# Predictions of a model fitted to DFT for possibly hypothetical materials

## triclinic Ti₂Al₂Ge₂O₁₁ in P1̄, #2, neutral V(O) defect, at the O-rich extreme
ML-r2SCAN results
ΔEf: 3.88 eV

## orthorhombic Cr₄ZrAg₃ in Pmmn, #59, neutral V(Zr) defect, at the Zr-rich extreme
ML-r2SCAN results
ΔEf: 2.51 eV

## rhombohedral La₃AlO₆ in R3̄, #148, neutral V(Al) defect, at the Al-rich extreme
ML-r2SCAN results
ΔEf: 11.06 eV

## cubic Nb₃Bi₂Te₅ in I4̄3m, #217, neutral V(Bi) defect, at the Bi-rich extreme
ML-r2SCAN+rVV10 results
ΔEf: 1.82 eV

## La3Pt7Pd8 in P-62m, neutral Pt vacancy, Pt-rich
ML-r2SCAN results
ΔEf: 0.84 eV

## cubic Hf₂GeN₄ in Fd3̄m, #227, neutral V(N) defect, at the N-rich extreme
ML-r2SCAN results
ΔEf: 1.54 eV

## monoclinic Sc₃Ti₃N₅ in P2₁/c, #14, neutral V(Sc) defect, at the Sc-rich extreme
ML-r2SCAN results
ΔEf: 4.14 eV

## monoclinic ThSn₂Se₄ in P2/c, #13, neutral V(Se) defect, at the Se-rich extreme
ML-HSE06+D3 results
ΔEf: 2.72 eV

## YBi6SbS12 in P21/m, neutral S vacancy, S-rich
ML-r2SCAN+rVV10 results
ΔEf: 1.62 eV

## monoclinic LaCrO₄Cl in C2/m, #12, neutral V(O) defect, at the O-rich extreme
ML-r2SCAN results
ΔEf: 3.37 eV

## triclinic K₂Se₂O₅ in P1, #1, neutral V(O) defect, at the O-rich extreme
ML-r2SCAN results
ΔEf: 1.93 eV

## Sn3SeS3 in I4132, neutral S vacancy, S-rich
ML-r2SCAN results
ΔEf: 1.47 eV

## trigonal La₆Sn₃Se₁₄ in P3, #143, neutral V(Se) defect, at the Se-rich extreme
ML-r2SCAN results
ΔEf: 1.37 eV

## monoclinic Zr₂Al₁₀Zn₅Ga₆Ag in Cm, #8, neutral V(Zn) defect, at the Zn-rich extreme
ML-r2SCAN results
ΔEf: 0.09 eV

## monoclinic ZrTe₃ in P2₁/m, #11, neutral V(Te) defect, at the Te-rich extreme
ML-r2SCAN+rVV10 results
ΔEf: 0.66 eV

## orthorhombic Sr₂Sc₂O₅ in Pbam, #55, neutral V(O) defect, at the O-rich extreme
ML-r2SCAN results
ΔEf: 6.54 eV

## Rb2Ag2ZrS4 in P1, neutral S vacancy, S-rich
ML-r2SCAN+rVV10 results
ΔEf: 2.78 eV

## orthorhombic AgPdSbS₃ in P2₁2₁2₁, #19, neutral V(S) defect, at the S-rich extreme
ML-r2SCAN results
ΔEf: 1.54 eV

## tetragonal V₄Ti₁₅WN₂₀ in P4/m, #83, neutral Vac(N) defect, at the N-rich extreme
ML-r2SCAN results
ΔEf: 0.73 eV

## orthorhombic ZnPdS₂ in Pmna, #53, neutral V(S) defect, at the S-rich extreme
ML-r2SCAN results
ΔEf: 2.89 eV

## tetragonal Zr₃Si₂ in P4/mbm, #127, neutral V(Zr) defect, at the Zr-rich extreme
ML-r2SCAN results
ΔEf: 3.85 eV

## tetragonal SrCu₂As₂ in I4/mmm, #139, neutral V(As) defect, at the As-rich extreme
ML-r2SCAN results
ΔEf: 0.98 eV

## rhombohedral Ta₂FePtAlSb in R3m, #160, neutral V(Pt) defect, at the Pt-rich extreme
ML-r2SCAN results
ΔEf: 5.15 eV

## cubic CoS in F4̄3m, #216, neutral V(Co) defect, at the Co-rich extreme
ML-r2SCAN+rVV10 results
ΔEf: 2.09 eV